These calculated values have been blurred a little, so none is exact

- m-HfO2, complex of a S_O substitution and a N_i interstitial: approximate HSE06 (remark: S_O–N_i(+3) can rearrange into a lower defect; S_O–N_i can rearrange into a lower defect; N_i can rearrange into a lower defect; a level of S_O–N_i may be missing) binding energy of the +3 complex 0.63 eV